At the ML-DFT (r2SCAN) level, Co5Al6 [Immm] shows a bulk modulus K of 158 GPa.
According to ML-r2SCAN+rVV10 with HSE06 band edges, Li$_{2}$ZrF$_{6}$(10$\bar{1}$0) [P$\bar{3}$1m] grown on CuInSe$_{2}$(110) [I$\bar{4}$2d] has a barrier height for holes going from the film to the substrate of -5.77 eV.
At the ML-DFT (r2SCAN) level, a (116)-oriented YInV$_{2}$O$_{8}$ surface [No. 119] shows an ionization energy of 7.58 eV.
At the ML-DFT (r2SCAN) level, a neutral O vacancy defect in RuHfLa2O6 [P21/c] (at the O-rich extreme) shows a ΔE$_{f}$ of 5.27 eV.
At the ML-DFT (PBEsol) level, HfMo$_{2}$B$_{4}$ [No. 71] shows an electrical resistivity at 300 K of 12.2 uOhm cm.
According to ML-DFT (r2SCAN), VMo7Pd2 [Pnnm] has a predicted bandgap of 0.00 eV.
According to ML-DFT (r2SCAN), Y2Pd6B [Pbam] has a plasma energy ħω_p of 3.09 eV.
According to ML-DFT (r2SCAN), Zn(HSO$_{4}$)$_{2}$ [No. 14] has a r2SCAN-BTE orientationally averaged lattice thermal conductivity at 300 K in the isotopically pure limit of 1.43 W/m-K.
At the ML-r2SCAN with HSE06 band edges level, the Ru/SiGe(110) contact (remark: this method failed a lab check) shows a Schottky barrier height for electrons of 0.65 eV.
At the ML-r2SCAN+rVV10 level, monolayer α-In$_{2}$Se$_{3}$ (octahedral In down) in contact with HfTe$_{2}$ shows a W$_{ad}$ (unrelaxed) of 0.29 J/m².
At the ML-r2SCAN+rVV10 level, a (01$\bar{1}$1)-oriented CsAuAl$_{2}$S$_{4}$ surface [No. 164] shows a specific surface energy of 0.42 J/m².
At the ML-DFT (r2SCAN) level, HfO$_{2}$ covered by Fe$_{3}$W, with 2 O/nm² at the interface (remark: a learned potential made the glass; this method failed a lab check) shows an effective workfunction Φ$_{eff}$ of 4.31 eV.
According to ML-r2SCAN+rVV10 with HSE06 band edges, monolayer SnS in contact with NbSe$_{2}$ (remark: this method failed a lab check) has a Schottky barrier height for electrons of 1.87 eV.
At the ML-hybrid DFT (HSE06) level, ordered MgTe$_{0.25}$S$_{0.75}$ [No. 215] shows a predicted bandgap of 3.21 eV.
At the ML-r2SCAN+rVV10 level, C$_{8}$H$_{4}$Se$_{8}$Tl$_{2}$ [No. 1] shows an average electron effective mass of 1.13 m₀.
According to ML-HSE06+SOC, the Ge$_{0.125}$Si$_{0.875}$/Ge interface grown on Ge(110) (remark: this method failed a lab check) has a barrier height for electrons going from the first layer to the second layer of 0.39 eV.
At the ML-r2SCAN with hybrid band edges level, Si$_{0.8}$Ga$_{0.2}$O$_{1.9}$ in contact with InGaP$_{2}$ (remark: a learned potential made the glass; this method failed a lab check) shows a conduction band offset (barrier for electrons) of 2.85 eV.
According to ML-HSE06 with spin-orbit coupling where it matters, averaged at 300 K, over all directions, ordered Sr$_{0.5}$Ca$_{0.5}$Tl$_{2}$Sb$_{2}$Te$_{5}$ [No. 1] has a ⟨m$_{h}$*⟩ (HSE06) of 0.263 m₀.
According to ML-r2SCAN+U, V$_{3}$Zn$_{6}$GaCu$_{2}$F$_{27}$ [No. 1] has a bulk modulus K of 64 GPa.
At the ML-r2SCAN+rVV10 level, a (0001)-oriented Hf$_{4}$SnMo$_{3}$O$_{16}$ surface [No. 166] shows an ionization energy of 5.85 eV.
According to ML-DFT (r2SCAN), Zr$_{2}$AgGa$_{2}$ [No. 127] has a G of 73 GPa.
According to ML-DFT (r2SCAN), the MoN/ZnSe(110) contact has an interfacial energy of -1.97 J/m².
At the ML model of a dielectric-dependent hybrid+SOC level, the β-Ga$_{0.5}$Al$_{1.5}$O$_{3}$/β-Al$_{0.75}$In$_{0.5}$Ga$_{0.75}$O$_{3}$ interface grown on β-Al$_{0.25}$Ga$_{1.75}$O$_{3}$($\bar{2}$01) (remark: this method failed a lab check) shows a barrier height for holes going from the first layer to the second layer of -0.68 eV.
At the ML-DFT (r2SCAN) level, a (301)-oriented CrAl surface [No. 88] shows a specific surface energy of 1.68 J/m².